Estimates, from a fitted model

For each compound: ML-estimated characteristic Debye temperature [K]; ML-estimated energy of formation [eV/atom]; ML-estimated point of fusion [K]
Ti0.92Zr0.08, 360, -0.04, 1700
VMgBi, 210, -0.18, 1200
LaBiTe, 200, -1.32, 1600
EuCu3.2Pd0.8Al8 (space group I4/mmm), 410, -0.39, 1300
cobalt sulfide Co17S15, 450, -0.51, 1500
Nb3.7Al0.3 intermetallic, 280, -0.07, 2200
MnCu0.5Ni0.5As, 270, -0.28, 1100
Cs1.21Rb0.79, 45, -0.07, 320
manganese tungsten oxide Mn2W4O, 330, -0.29, 2100
LaAgCu4 intermetallic, 260, -0.17, 1200
Hf3Co3Sb4, 330, -0.62, 1800
Cu3As0.81Sb0.19S4, 320, -0.24, 950
sodium lutetium iron oxide Na2Lu2Fe2O7, 420, -2.61, 1600
titanium tantalum boride Ti0.1Ta0.9B2, 680, -0.71, 3300
PbFe3Mn3O12, 520, -1.72, 1500
NbTi20Mg2Si4O4, 480, -1.06, 1900
Ni2TeSe, 250, -0.30, 1200
Re0.53Os0.47 intermetallic, 440, -0.15, 3200
Nb0.9W0.1B2, 820, -0.69, 3200
Zr9Co3Ni7Rh3 intermetallic, 290, -0.54, 1400
ytterbium copper antimonide YbCu4Sb, 240, -0.35, 1300
Sr3Ga8Pt4 intermetallic, 230, -0.76, 1300
CdF, 220, -1.77, 890
Al4BiSe2, 240, -0.50, 1100
lanthanum iridium aluminum carbide LaIrAl4C2, 470, -0.61, 2000
LiErW2O8, 340, -2.69, 1500
Ti5PY2, 370, -0.51, 1700
As7Cu12, 270, -0.04, 1000
lutetium chromium manganese germanide LuCr5.9Mn0.1Ge6, 450, -0.25, 1400
V0.87Ta0.13 intermetallic, 330, -0.05, 2100
SrAl0.93Ga0.07Ge, 260, -0.55, 1300
cobalt silver tin selenide CoAg2SnSe4 (space group Ama2), 170, -0.29, 940